# Neural-network predictions for possibly hypothetical materials (not first-principles results)

At the ML-r2SCAN+U level, VSiO₃ [#155] shows a predicted volume deformation potential of the minimum direct band gap of -0.99 eV.
According to ML-r2SCAN shifted to the HSE06 gap, PdTiO₄ [#88] has a 589 nm birefringence of 0.28.